Surrogate-model predictions for materials that may not exist.

According to ML-r²SCAN with HSE06 band edges, La$_\text{Sr}$ in SrCu$_2$O$_2$ [I4$_1$/amd] (in the growth that favours it most) (remark: further charges may be stable) has a formation energy (E$_F$ = E$_g$/2) of 1.13 eV.